Surrogate-model predictions

According to surrogate r2SCAN+rVV10, cubic ZrMo<sub>2</sub> (111) deposited on cubic Pt (110) has a work of separation of 5.8 J/m². At the surrogate r2SCAN+rVV10 level, hexagonal PtSb (10-10) deposited on orthorhombic ZrSi<sub>2</sub> (021) shows a work of separation of 1.8 J/m². At the surrogate r2SCAN+rVV10 level, I4/mcm CuAl2(101) on Pm-3m KMgF3(100) (remark: this method failed a lab check: work of separation) shows a work of separation of 0.5 J/m². According to surrogate r2SCAN+rVV10, tetragonal CaZnF<sub>4</sub> (001) deposited on orthorhombic GeAsSe (001) has a work of separation of 0.4 J/m². At the surrogate r2SCAN+rVV10 level, W (100) [Im-3m] deposited on cubic LaPd<sub>3</sub> (110) shows a work of separation of 4.3 J/m². At the surrogate r2SCAN+rVV10 level, cubic TiRe (110) deposited on tetragonal TaNi<sub>2</sub> (110) shows a work of separation of 5.2 J/m². At the surrogate r2SCAN+rVV10 level, P4/mmm NbIr(101) on Pm-3m KZnF3(100) (remark: this method failed a lab check: work of separation) shows a work of separation of 1.9 J/m². According to surrogate r2SCAN+rVV10, cubic Co<sub>2</sub>FeAl (111) deposited on cubic V<sub>3</sub>Sn (111) has a work of separation of 5.6 J/m². According to surrogate r2SCAN+rVV10, tetragonal YPO<sub>4</sub> (100) deposited on rhombohedral RbYS<sub>2</sub> (0001) has a work of separation of 0.2 J/m². At the surrogate r2SCAN+rVV10 level, Cu(111) on Li3PO4(110) (lithiophosphate structure) (remark: this method failed a lab check: a work of adhesion's change between two substrates) shows a work of separation of 0.5 J/m². At the surrogate r2SCAN+rVV10 level, tetragonal W<sub>2</sub>B (001) deposited on orthorhombic BaTiO<sub>3</sub> (100) (remark: this method failed a lab check: work of separation) shows a work of separation of 4 J/m². According to surrogate r2SCAN+rVV10, Cu(111) on HfC(110) (rock salt structure) (remark: this method has passed no lab check, and failed one on pairs that react) has a work of separation of 3.6 J/m². At the surrogate r2SCAN+rVV10 level, cubic MgCu<sub>2</sub> (100) deposited on SiO<sub>2</sub> (001) [P4<sub>1</sub>2<sub>1</sub>2] (remark: this method failed a lab check: work of separation) shows a work of separation of 3 J/m². According to surrogate r2SCAN+rVV10, cubic Au (100) deposited on orthorhombic PtSi (100) has a work of separation of 2.7 J/m². According to surrogate r2SCAN+rVV10, P63/mmc Nb2AlC(0001) on Fd-3m Ge(111) (remark: this method failed a lab check: work of separation) has a work of separation of 3.3 J/m². At the surrogate r2SCAN+rVV10 level, cubic Yb (111) deposited on cubic CeO<sub>2</sub> (111) (remark: this method failed a lab check: work of separation) shows a work of separation of 2.3 J/m². According to surrogate r2SCAN+rVV10, hexagonal ThNi<sub>2</sub> (10-11) deposited on hexagonal Er (10-11) has a work of separation of 2.8 J/m². At the surrogate r2SCAN+rVV10 level, Pa-3 RuSe2(100) on P42/mnm GeO2(110) shows a work of separation of 0.9 J/m². According to surrogate r2SCAN+rVV10, orthorhombic CoGe<sub>2</sub> (201) deposited on rhombohedral Bi<sub>4</sub>Se<sub>3</sub> (0001) has a work of separation of 0.8 J/m². According to surrogate r2SCAN+rVV10, cubic YPt<sub>3</sub> (111) deposited on hexagonal ZnO (11-20) (remark: this method failed a lab check: work of separation) has a work of separation of 1.9 J/m². According to surrogate r2SCAN+rVV10, hexagonal AuSn (0001) deposited on hexagonal K<sub>3</sub>P (0001) (remark: this method failed a lab check: work of separation) has a work of separation of 1.5 J/m². According to surrogate r2SCAN+rVV10, hexagonal Cr<sub>2</sub>AlC (0001) deposited on tetragonal V<sub>3</sub>S (100) has a work of separation of 4.3 J/m². At the surrogate r2SCAN+rVV10 level, tetragonal Zr<sub>3</sub>Te (110) deposited on monoclinic Ca<sub>3</sub>WO<sub>6</sub> (10-1) (remark: this method failed a lab check: work of separation) shows a work of separation of 2.5 J/m². According to surrogate r2SCAN+rVV10, orthorhombic CuSe<sub>2</sub> (010) deposited on tetragonal MoO<sub>2</sub> (001) has a work of separation of 1 J/m².